Values estimated by a neural network for materials that may not exist:

amorphous hafnium magnesium yttrium oxynitride (Mg/(Hf+Mg+Y) = 0.07, Y/(Hf+Mg+Y) = 0.07, N/(N+O) = 0.4) by ML-r2SCAN+rVV10 (remark: a learned potential made the glass) => dens. 9.34 g/cm^3
amorphous silicon niobium yttrium aluminum oxynitride (Nb/(Si+Nb+Y+Al) = 0.17, Y/(Si+Nb+Y+Al) = 0.12, Al/(Si+Nb+Y+Al) = 0.08, N/(N+O) = 0.36) by ML-r2SCAN+rVV10 (remark: a learned potential made the glass) => dens. 3.57 g/cm^3
amorphous Al69Ti17Sc14 oxide by ML-r2SCAN+rVV10 (remark: a learned potential made the glass) => dens. 3.41 g/cm^3
amorphous Ti0.33Zr0.24Ta0.24Y0.19O2.02 by ML-r2SCAN+rVV10 (remark: a learned potential made the glass) => dens. 5.75 g/cm^3
amorphous Fe0.68B0.11P0.21 by ML-DFT-r2SCAN (remark: a learned potential made the glass) => dens. 6.85 g/cm^3
amorphous Nb46La44Al10 oxide by ML-r2SCAN+rVV10 (remark: a learned potential made the glass) => dens. 5.35 g/cm^3
amorphous hafnium aluminum silicon oxynitride (Al/(Hf+Al+Si) = 0.23, Si/(Hf+Al+Si) = 0.03, N/(N+O) = 0.5) by ML-r2SCAN+rVV10 (remark: a learned potential made the glass) => dens. 8.68 g/cm^3
amorphous Al0.61Ga0.32W0.07O1.6 by ML-r2SCAN+rVV10 (remark: a learned potential made the glass) => dens. 4.25 g/cm^3
amorphous W0.8Nb0.2O2.9 by ML-r2SCAN+rVV10 (remark: a learned potential made the glass) => dens. 5.02 g/cm^3
amorphous S59Zr41 oxide by ML-r2SCAN+rVV10 (remark: a learned potential made the glass) => dens. 3.68 g/cm^3
amorphous Ba0.59Si0.06S0.35 by ML-r2SCAN+rVV10 (remark: a learned potential made the glass) => dens. 4.60 g/cm^3
amorphous Ge0.05Si0.45Se0.5 by ML-r2SCAN+rVV10 (remark: a learned potential made the glass) => dens. 3.36 g/cm^3